Q: What does ML-r²SCAN give for CaHf₄Rh₅ (P4/mmm)?
A: The unscreened Drude plasma frequency ħω_p is 4.4 eV.

Task: estimate the ML-r²SCAN result for Au₅Ru₆Ta (Immm).
Answer: unscreened Drude plasma frequency ħω_p 4.2 eV

Task: estimate the ML-r²SCAN result for Pd8GaAl2 (Immm).
Answer: unscreened Drude plasma frequency ħω_p 4.7 eV

Task: estimate the ML-r²SCAN+rVV10 result for Sc₆SiTe₅ (C2/m).
Answer: unscreened Drude plasma frequency ħω_p 2.9 eV

Task: estimate the ML-r²SCAN result for HfPtAu2 (Pmmn).
Answer: unscreened Drude plasma frequency ħω_p 4.4 eV

Q: What does ML-r²SCAN give for Cu₃Mg₂PdZr₂ (P3m1)?
A: The unscreened Drude plasma frequency ħω_p is 3.4 eV.

Task: estimate the ML-r²SCAN result for Fe₅InPb₁₂ (Immm).
Answer: unscreened Drude plasma frequency ħω_p 3.2 eV

Q: What does ML-r²SCAN give for NbTa₃Ti (C2/m)?
A: The unscreened Drude plasma frequency ħω_p is 5.3 eV.